Estimates for ideal, clean interfaces

AlAs(110)/Na2Te(110) junction by surrogate r2SCAN+rVV10 -> work of separation (WoS) 0.54 J/m2
Cu(111) on top of Sn-terminated Ti2SnC(0001) by surrogate r2SCAN+rVV10 (remark: this method has passed no lab check, and failed one on pairs that react) -> interfacial cleavage energy 2.4 J/m2
AlB2(10-11)/Nd(0001) junction by surrogate r2SCAN+rVV10 -> work of separation (WoS) 2.81 J/m2
Ba3SnO(100)/CoS2(100) junction by surrogate r2SCAN+rVV10 -> work of separation (WoS) 2.05 J/m2
C2/m Nb2Se(001) on R-3m Al4C3(0001) by surrogate r2SCAN+rVV10 (remark: this method failed a lab check: work of separation) -> work of separation (WoS) 0.75 J/m2
WN(10-10)/Co2MnSi(110) junction by surrogate r2SCAN+rVV10 -> work of separation (WoS) 2.29 J/m2
LiPd(0001)/Ni3N(11-21) junction by surrogate r2SCAN+rVV10 -> work of separation (WoS) 3.42 J/m2
P63/mmc Be(0001) on Cmcm DyCl3(021) by surrogate r2SCAN+rVV10 (remark: this method failed a lab check: work of separation) -> work of separation (WoS) 0.32 J/m2
Sr2Nb5O9(001)/ZnGeAs2(100) junction by surrogate r2SCAN+rVV10 (remark: this method failed a lab check: work of separation) -> work of separation (WoS) 1.35 J/m2
P4/mbm YB4(110) on I-42d CuGaS2(110) by surrogate r2SCAN+rVV10 (remark: this method failed a lab check: work of separation) -> work of separation (WoS) 1.7 J/m2
P63/mmc Ti3AlC2(0001) on P21/c MoO2(10-1) by surrogate r2SCAN+rVV10 -> work of separation (WoS) 4.42 J/m2
Pnnm FeAs2(101) on Fm-3m CrN(100) by surrogate r2SCAN+rVV10 -> work of separation (WoS) 1.42 J/m2
TiAl(001)/GaF3(11-20) junction by surrogate r2SCAN+rVV10 (remark: this method failed a lab check: work of separation) -> work of separation (WoS) 3.44 J/m2
V3B4(001)/ScSb(100) junction by surrogate r2SCAN+rVV10 -> work of separation (WoS) 3.58 J/m2
ZrTe3(001)/Cd(10-10) junction by surrogate r2SCAN+rVV10 -> work of separation (WoS) 0.65 J/m2
ScGe(001)/Cs2O(10-14) junction by surrogate r2SCAN+rVV10 (remark: this method failed a lab check: work of separation) -> work of separation (WoS) 1.24 J/m2
BaSb2O6(10-12)/RbI(110) junction by surrogate r2SCAN+rVV10 -> work of separation (WoS) 0.51 J/m2
Ru(0001) on top of GaN(10−10) by surrogate r2SCAN+rVV10 (remark: this method failed its lab check) -> interfacial cleavage energy 2.57 J/m2
SrNbO3(100)/ScSe(100) junction by surrogate r2SCAN+rVV10 -> work of separation (WoS) 1.01 J/m2
Pd(100)/Mo2C(101) junction by surrogate r2SCAN+rVV10 -> work of separation (WoS) 4.2 J/m2
Sr2Ru3O10(100)/TiB2(10-11) junction by surrogate r2SCAN+rVV10 -> work of separation (WoS) 2.74 J/m2
Pt2Si3(0001)/NaErS2(0001) junction by surrogate r2SCAN+rVV10 (remark: this method failed a lab check: work of separation) -> work of separation (WoS) 0.98 J/m2
Pbcn W2C(010) on Pnma NdGaO3(110) by surrogate r2SCAN+rVV10 (remark: this method failed a lab check: work of separation) -> work of separation (WoS) 2.61 J/m2
Pt2Si(112)/Ag(111) junction by surrogate r2SCAN+rVV10 -> work of separation (WoS) 2.4 J/m2
Im-3m Fe(110) on R-3m LiPb(11-20) by surrogate r2SCAN+rVV10 -> work of separation (WoS) 2.09 J/m2
TiAl(001)/LiGa(110) junction by surrogate r2SCAN+rVV10 -> work of separation (WoS) 2.82 J/m2
P4/mbm Hf3Ge2(110) on Pm-3m YZn(110) by surrogate r2SCAN+rVV10 -> work of separation (WoS) 3.38 J/m2
P-31c Ti3O(10-10) on Im-3m Nb(110) by surrogate r2SCAN+rVV10 -> work of separation (WoS) 3.7 J/m2
MgCu2(110)/trigonal SiO2(10-10) junction by surrogate r2SCAN+rVV10 (remark: this method failed a lab check: work of separation) -> work of separation (WoS) 2.49 J/m2
P-3m1 Sc2C(0001) on Fm-3m TiC(100) by surrogate r2SCAN+rVV10 -> work of separation (WoS) 3.02 J/m2
PdCoO2(01-15)/HfSiO4(101) junction by surrogate r2SCAN+rVV10 (remark: this method failed a lab check: work of separation) -> work of separation (WoS) 1.41 J/m2
Ni3Ge(110)/cubic C(110) junction by surrogate r2SCAN+rVV10 (remark: this method failed a lab check: work of separation) -> work of separation (WoS) 5.09 J/m2